Machine-learning estimates, not calculations

Compound & Functional & Work of interfacial separation [J m-2] \\
\hline
Cmcm ZrGe2(021) on Fm-3m Cu(111) & estimated r²SCAN+rVV10 & 2.36 \\